However they are worded, all statements below give machine-learned estimates of the named method's results, not calculations or measurements. Some random noise has been added.

With exchange and correlation described by ML-HSE06, the association energy (energy released on pairing, with all species neutral) for In2O3 (Ia-3) containing the Te-on-O substitution and an interstitial Zr atom as nearest neighbours is -0.9 eV.
With exchange and correlation described by ML-HSE06, the pairing energy (isolated neutral defects minus neutral pair, positive if bound) for H occupying one O site directly beside Se at a site normally held by O in polar orthorhombic HfO2 is 0.6 eV.
The ML-HSE06 prediction for the binding energy (separated minus paired, all defects neutral) of one W atom in an interstitial position and an extra B atom between lattice sites on neighbouring sites in zinc-blende CdTe is 3.45 eV.
For a complex of Au substituting for In and interstitial Cl at nearest-neighbour separation in InP (F-43m), ML-HSE06 gives the neutral-pair binding energy (positive when the pair is more stable than its separate neutral parts) as 1.16 eV.
The ML-HSE06 number for the binding energy (drop in energy from two distant neutral defects to one neutral pair) of the nearest-neighbour configuration of a single Sc interstitial and the Cr-on-In substitution in InP (F-43m) is 0.7 eV.
The ML-HSE06 binding energy (energy released when two neutral defects form a neutral pair) for a complex of the Sr_Sc substitutional defect and Ga substituting for Sc at nearest-neighbour separation in bixbyite Sc2O3 is about 0.5 eV.
If ML-HSE06 is used for a single Ta adatom in the first coordination shell of an extra Co atom on the monolayer in monolayer MoS2, the resulting association energy (energy released on pairing, with all species neutral) is about 0.7 eV.
The pair binding energy (neutral charge states, negative if unbound) obtained with ML-HSE06 for substitutional Ta on the Zr site in the first coordination shell of Li occupying one Si site in ZrSiO4 is about 5.5 eV.
